These calculated values have been blurred a little, so none is exact

Within approximate HSE06, a S-on-O substitution complexed with a N-on-O substitution (S_{O}–N_{O}) in alpha-quartz silicon(IV) oxide is found to have an association energy (isolated defects minus complex) for N_{O} (q = 0) + S_{O} (q = +1) ⇌ (N_{O}–S_{O}) (q = +1) of 1.58 eV.

Within approximate HSE06, Si on Al's site next to Zr on Al's site in wurtzite AlN (P63mc) (remark: the host may rearrange around Si_Al–Zr_Al(-2)) is found to have an association energy (isolated defects minus complex) for E_F at the CBM of 1.45 eV.